README: all listed values are machine-learned estimates of what the stated method would give and should not be cited as calculations or measurements. Some random noise has been added.

Result for a dopant-vacancy complex of composition SiV in Ge (Fd-3m) after capturing interstitial C, ML-predicted HSE06 level, interstitial binding energy (relative to the existing neutral cluster and a distant neutral interstitial, positive if bound): about 5.02 eV.
What does ML-predicted r2SCAN give for the relaxed work of separation (impurity left on the energetically preferred surface) of the Pt(001)/O-ended PdCoO2(0001) (delafossite structure) boundary decorated with 10.9 atoms of F per square nanometre (remark: not checked against measurements)? 0.2 J/m².
Method: ML-predicted HSE06; property: defect-pair binding energy (all species neutral, positive for attraction); structure: Ba occupying one W site and Te occupying one Se site in adjacent positions in the WSe2 (P63/mmc) lattice; value: 0.06 eV.
The ML-predicted r2SCAN data give the interface segregation energy (referenced to the dopant inside the semiconductor, negative if the best interface site attracts it) for an interface between ScRh3 and SiGe(001) containing an extra Ti atom between lattice sites (remark: an idealized interface) as about -2.4 eV.
The segregation energy (best interface site versus semiconductor bulk, negative values favour pile-up) obtained with ML-predicted r2SCAN for an interface between Zr and Ge(001) containing a single Zr interstitial (remark: an idealized interface) is -4.0 eV.
Note that the ML-predicted r2SCAN segregation energy per dopant atom for the Hf/Si(110) heterointerface hosting a single Ge atom replacing Si (remark: an idealized interface) is about -0.3 eV.
Within ML-predicted HSE06, the pairing energy (isolated neutral defects minus neutral pair, positive if bound) for the first-neighbour pair formed by the Nb interstitial and the Cu interstitial in silicon comes to about 1.01 eV.
The ML-predicted HSE06 number for the neutral complex binding energy of H at an interstitial site and the Cu interstitial in adjacent positions in the SiGe lattice is 1.16 eV.
Applied to baddeleyite-type HfO2(111) covered first with 1.0e15 O atoms per square centimetre and then with Co(0001) (remark: not checked against measurements), ML-predicted r2SCAN gives the separation energy per unit area (after relaxation, impurity kept on the side that minimizes the energy) as 0.73 J/m2.
Going by ML-predicted r2SCAN+rVV10, the work of separation for the Ag(001)/rutile-type SnO2(101) boundary decorated with Cl at a coverage of 1/3 ML (remark: this method failed a lab check: a work of adhesion's change between two substrates) should be 0.90 J/m2.
According to ML-predicted HSE06, the binding energy (separated minus paired, all defects neutral) for monolayer WS2 with Sr substituting for W sitting right next to the S monovacancy equals 2.1 eV.
The ML-predicted HSE06 result for the pair binding energy (energy of the isolated neutral defects minus that of the neutral pair) of a single Si atom replacing As adjacent to Pd substituting for Ga in GaAs is 0.2 eV.
